ML estimates for possibly hypothetical materials (not first-principles results)

Im-3m K(110) on C2/c V2O5(100) / ML-r²SCAN+rVV10 (remark: this method failed a lab check) / ideal work of separation (W_sep): 1.8 J/m2
C2/c Cu6Sn5(100) on I-42d SiO2(100), fit 2 / ML-r²SCAN+rVV10 (remark: this method failed a lab check) / ideal work of separation (W_sep): 1.6 J/m2
BaNb7O9(001) [P4/mmm]/RbLaO2(0001) [R-3m] stack / ML-r²SCAN+rVV10 (remark: this method failed a lab check) / ideal work of separation (W_sep): 0.3 J/m2
Pnma ZrPtGe(101) on I-42d SiO2(110), fit 2 / ML-r²SCAN+rVV10 (remark: this method failed a lab check) / ideal work of separation (W_sep): 2.2 J/m2
NaHoS2(0001) [R-3m]/ZrCoBi(110) [F-43m] stack / ML-r²SCAN+rVV10 (remark: this method failed a lab check) / ideal work of separation (W_sep): 0.5 J/m2
Au2O3(110) [Fdd2]/Ba2ZnN2(110) [I4/mmm] stack / ML-r²SCAN+rVV10 (remark: this method failed a lab check) / ideal work of separation (W_sep): 2.6 J/m2
Ag(111) [Fm-3m]/BiFeO3(11-20) [R3c] stack / ML-r²SCAN+rVV10 (remark: this method failed a lab check) / ideal work of separation (W_sep): 1.0 J/m2
ScGe2(021) [Cmcm]/GaAs(111)B [F-43m] stack / ML-r²SCAN+rVV10 (remark: this method failed a lab check) / ideal work of separation (W_sep): 1.6 J/m2
C(110) [Fd-3m]/Bi2S3(100) [Pnma] stack / ML-r²SCAN+rVV10 (remark: this method failed a lab check) / ideal work of separation (W_sep): 1.3 J/m2
Rh2O3(100) [Pbcn]/Nb3Pt(100) [Pm-3n] stack / ML-r²SCAN+rVV10 (remark: this method failed a lab check) / ideal work of separation (W_sep): 5.1 J/m2
Cmcm ScSi(010) on Fm-3m K2S(111) / ML-r²SCAN+rVV10 (remark: this method failed a lab check) / ideal work of separation (W_sep): 0.5 J/m2
TiAl3(101) [I4/mmm]/SiC(110) [F-43m] stack / ML-r²SCAN+rVV10 (remark: this method failed a lab check) / ideal work of separation (W_sep): 3.3 J/m2
P41212 Ti5Si4(001) on Fd-3m LaRu2(100) / ML-r²SCAN+rVV10 (remark: this method failed a lab check) / ideal work of separation (W_sep): 4.2 J/m2
RuO2(110) [P42/mnm]/SrNb4O6(001) [P4/mmm] stack / ML-r²SCAN+rVV10 (remark: this method failed a lab check) / ideal work of separation (W_sep): 2.2 J/m2
BaAu2P4(011) [Fddd]/Sr3SiO5(100) [P4/ncc] stack / ML-r²SCAN+rVV10 (remark: this method failed a lab check) / ideal work of separation (W_sep): 1.2 J/m2
BaTiO3(11-20) [R3m]/TiAl(101) [P4/mmm] stack / ML-r²SCAN+rVV10 (remark: this method failed a lab check) / ideal work of separation (W_sep): 2.1 J/m2
InAs(110) [F-43m]/ZrO2(101) [P42/nmc] stack / ML-r²SCAN+rVV10 (remark: this method failed a lab check) / ideal work of separation (W_sep): 0.6 J/m2
SrSnO3(010) [Pnma]/PtAl(110) [P213] stack / ML-r²SCAN+rVV10 (remark: this method failed a lab check) / ideal work of separation (W_sep): 2.6 J/m2
SnF3(110) [Fm-3m]/MoSe2(0001) [P63/mmc] stack, lattice match 2 / ML-r²SCAN+rVV10 (remark: this method failed a lab check) / ideal work of separation (W_sep): 0.1 J/m2
TaTe2(20-1) [C2/m]/AlP(110) [F-43m] stack / ML-r²SCAN+rVV10 (remark: this method failed a lab check) / ideal work of separation (W_sep): 0.3 J/m2
Ta3N5(001) [Cmcm]/TiN(100) [Fm-3m] stack / ML-r²SCAN+rVV10 (remark: this method failed a lab check) / ideal work of separation (W_sep): 2.0 J/m2
Ca4Sb2O(001) [I4/mmm]/InGaP2(001) [P-4m2] [zincblende (100)] stack / ML-r²SCAN+rVV10 (remark: this method failed a lab check) / ideal work of separation (W_sep): 0.9 J/m2
BaSrTi2O6(100) [I4mm] [perovskite (110)]/As2Te3(201) [C2/m] stack / ML-r²SCAN+rVV10 (remark: this method failed a lab check) / ideal work of separation (W_sep): 0.3 J/m2
P63/mmc Ti(0001) on Fm-3m TiN(100) / ML-r²SCAN+rVV10 (remark: this method failed a lab check) / ideal work of separation (W_sep): 3.5 J/m2